Calculated results with some random noise added

As on N's site next to interstitial N in wurtzite GaN [P63mc] was studied in approximate HSE (remark: As_N–N_i(-1) is lower with its parts further apart), where its binding energy (positive if they attract) (Fermi level at the conduction band's bottom) equals -0.45 eV. Within approximate HSE, a defect pair of a Cl substitutional on C and a N substitutional on C in 4H-carborundum is found to have a binding energy (positive if they attract) (Cl_C(-1) + N_C(+1) → Cl_C–N_C(0)) of 0.69 eV. Within approximate HSE, a defect pair of a Mg substitutional on Hf and a Ti substitutional on Hf in m-hafnium dioxide (remark: Mg_Hf–Ti_Hf(-4) may not be converged) is found to have a transition level above valence band (-3/-4) of 5.44 eV. Within approximate HSE, N on Ge's site next to interstitial H in diamond-cubic Ge [Fd-3m] (remark: N_Ge–H_i(-1) may not be converged) is found to have a transition level below conduction band (0/-1) of 0.11 eV. Within approximate HSE, a defect pair of an Au substitutional and a Te substitutional in diamond cubic elemental silicon is found to have a binding energy (positive if they attract) (Au_Si(-1) + Te_Si(+2) → Au_Si–Te_Si(+1)) of 1.44 eV. A defect pair of a Si substitutional on Y and an O vacancy defect in C-type yttrium(III) oxide was studied in approximate HSE (remark: some electrons of Si_Y(-2) may be the host's own), where its binding energy (positive if they attract) (Fermi level at the conduction band's bottom) equals 1.8 eV. A defect pair of a Ga substitutional on Al and an Al vacancy defect in theta-aluminium oxide [No. 12] was studied in approximate HSE, where its binding energy (positive if they attract) (Ga_Al(0) + v_Al(-1) → Ga_Al–v_Al(-1)) equals -0.08 eV. Within approximate r²SCAN, Mo diffusing interstitially in tetragonal stannous oxide (q = +2, unpaired electrons: 2) (remark: The search reached its limit of time before it had tried every likely hop, so a lower path is likelier than usual) is found to have a migration barrier (within the (0 0 1) plane) of 1.61 eV. Within approximate HSE, Ga on Zr's site next to Y on Zr's site in monoclinic ZrO2 [P21/c] (remark: the host may rearrange around Ga_Zr–Y_Zr(0)) is found to have a binding energy (positive if they attract) (between neutral defects) of 2.3 eV. Within approximate HSE, Zr on Al's site next to a vacancy of Al in wurtzite AlN [P63mc] is found to have a transition level above valence band (+1/0) of 1.11 eV. Ge migration by the interstitial mechanism in LaAlO3 [R-3c] (rhombohedral, charge 0) was studied in approximate HSE (remark: r2SCAN's barrier changed by -0.39 eV from the smaller supercell to the larger, so it may not be converged in the cell's size), where its migration barrier (in all three dimensions) equals 1.1 eV. Within approximate HSE, a defect pair of a C substitutional on O and an Y substitutional on Hf in hafnium zirconate [No. 7] (long-range-ordered alloy) is found to have a transition level above valence band (-1/-2) of 3.26 eV. Within approximate r²SCAN, vacancy-assisted diffusion of substitutional Ag on Ir sites in fcc iridium is found to have a migration barrier (in all three dimensions) of 3.28 eV. A defect pair of an Al substitutional on La and a Si substitutional on La in hexagonal lanthanum(III) oxide was studied in approximate HSE, where its binding energy (positive if they attract) (Fermi level at the conduction band's bottom) equals 0.23 eV. Within approximate r²SCAN, B diffusing interstitially in α-quartz silicon dioxide (q = -1) (remark: The r2SCAN search in the smaller supercell gave a path whose top lies 0.4 eV above this path's highest saddle in that same cell) is found to have a migration barrier (in all three dimensions) of 2.31 eV. A defect pair of a P substitutional on Se and a Se vacancy defect in 2H-tungsten(IV) selenide [No. 194] was studied in approximate HSE (remark: P_Se–v_Se(-2) has its parts in two layers), where its binding energy (positive if they attract) (P_Se(-1) + v_Se(-1) → P_Se–v_Se(-2)) equals -0.09 eV.